Estimated by a model fitted to DFT

{"compound": "TiAl3(001) (I4/mmm) with an IrGe(011) (Pnma) overlayer", "method": "ML-predicted r2SCAN+rVV10", "work of separation [J/m^2]": 3.22}
{"compound": "SiS2(100) (Ibam) with a Rh2P(110) (Fm-3m) overlayer", "method": "ML-predicted r2SCAN+rVV10", "remark": "this method failed a lab check: work of separation", "work of separation [J/m^2]": 0.43}
{"compound": "LaOF(101) (P4/nmm) with a CaAg(010) (Cmcm) overlayer", "method": "ML-predicted r2SCAN+rVV10", "remark": "this method failed a lab check: work of separation", "work of separation [J/m^2]": 0.73}
{"compound": "Pa-3 PtAs2(100) on Fm-3m HoN(100)", "method": "ML-predicted r2SCAN+rVV10", "work of separation [J/m^2]": 1.08}
{"compound": "K2S(110) (Fm-3m) with a Zr3GeO8(001) (I-42m) overlayer", "method": "ML-predicted r2SCAN+rVV10", "work of separation [J/m^2]": 0.74}
{"compound": "Cu2GeSe3(010) (Cc) with an Ag(110) (Fm-3m) overlayer", "method": "ML-predicted r2SCAN+rVV10", "remark": "this method failed a lab check: work of separation", "work of separation [J/m^2]": 1.22}
{"compound": "SiTe2(0001) (P-3m1) with a MnIr(110) (P4/mmm) overlayer", "method": "ML-predicted r2SCAN+rVV10", "work of separation [J/m^2]": 2.2}
{"compound": "Pt(100) (Fm-3m) with a Li(110) (Im-3m) overlayer", "method": "ML-predicted r2SCAN+rVV10", "work of separation [J/m^2]": 4.2}
{"compound": "NbRu(111) (P4/mmm) with a TiGa3(112) (I4/mmm) overlayer", "method": "ML-predicted r2SCAN+rVV10", "work of separation [J/m^2]": 3.9}
{"compound": "MnSb(10-11) (P6_3/mmc) with a MoTe2(001) (P2_1/m) overlayer", "method": "ML-predicted r2SCAN+rVV10", "work of separation [J/m^2]": 0.74}
{"compound": "PtGe(101) (Pnma) with a Ru(10-10) (P6_3/mmc) overlayer", "method": "ML-predicted r2SCAN+rVV10", "work of separation [J/m^2]": 4.04}
{"compound": "PdCoO2(01-12) (R-3m) with a Rh(111) (Fm-3m) overlayer", "method": "ML-predicted r2SCAN+rVV10", "work of separation [J/m^2]": 2.73}
{"compound": "Sr2Nb5O9(001) (P4/mmm) with a Mo3Al2C(100) (P4_132) overlayer", "method": "ML-predicted r2SCAN+rVV10", "work of separation [J/m^2]": 2.44}
{"compound": "ZnSb2O6(101) (P4_2/mnm) with a Cu2GeTe3(010) (Imm2) overlayer", "method": "ML-predicted r2SCAN+rVV10", "remark": "this method failed a lab check: work of separation", "work of separation [J/m^2]": 0.59}
{"compound": "P-3m1 Ti2O(0001) on Fm-3m CaF2(111)", "method": "ML-predicted r2SCAN+rVV10", "remark": "this method failed a lab check: work of separation", "work of separation [J/m^2]": 1.03}
{"compound": "SiO2(100) (P4_12_12) with a Ba2BiSbO6(11-20) (R-3) overlayer", "method": "ML-predicted r2SCAN+rVV10", "work of separation [J/m^2]": 2.65}